Estimated by a model fitted to DFT

formula & space group & system & theory & result \\
\hline
4H-SiC & - & As_C–Ni_i pair & surrogate HSE06 & binding energy (neutral defects, > 0 is attractive) 0.83 eV \\
anatase TiO2 & I41/amd & Ge on Ti's site next to interstitial Cu & estimated HSE06 & binding energy (Ge_Ti^{0} + Cu_i^{3+} ⇌ (Ge_Ti–Cu_i)^{3+}, > 0 is attractive) 0.22 eV \\
alpha-quartz SiO2 & - & Ca_Si–Cd_Si pair & surrogate HSE06 & binding energy (neutral defects, > 0 is attractive) 2.93 eV \\
monoclinic InGaZnO4 & P2/m, no. 10 & Al_Ga–Fe_Ga pair, long-range-ordered alloy & ML-HSE06 & binding energy (n-type limit, EF = Ec, > 0 is attractive) 0.05 eV \\
orthorhombic HfO2 & Pca2_1, no. 29 & B_Hf–Sc_Hf pair & ML-HSE06 & binding energy (B_Hf^{-} + Sc_Hf^{-} ⇌ (B_Hf–Sc_Hf)^{2-}, > 0 is attractive) 0.02 eV \\
sapphire (Al2O3) & - & Fe_Al–Si_Al pair & estimated HSE06 & binding energy (Fe_Al^{2+} + Si_Al^{+} ⇌ (Fe_Al–Si_Al)^{3+}, > 0 is attractive) -0.83 eV \\
diamond cubic Si & Fd-3m & Ge on Si's site next to Pt on Si's site & ML-estimated HSE06 & binding energy (neutral defects, > 0 is attractive) 0.1 eV \\
cubic BAs & F-43m & Zr on B's site next to interstitial Fe & ML-HSE06 & binding energy (Zr_B^{+} + Fe_i^{+} ⇌ (Zr_B–Fe_i)^{2+}, > 0 is attractive) -0.18 eV \\